A fitted model's guesses for possibly hypothetical materials:

Q: What does ML-r2SCAN with HSE06 band edges give for interstitial Cr in CrMo4O15 in Cm (remark: further charges may be stable)?
A: The (+/0) thermodynamic transition level above the valence band edge is 2.7 eV.

Q: What does ML-HSE06 give for a silicon self-interstitial ($\mathrm{Si_{i}}$) in SiOS in #198 (remark: further charges may be stable)?
A: The (+/0) thermodynamic transition level above the valence band edge is 3.0 eV.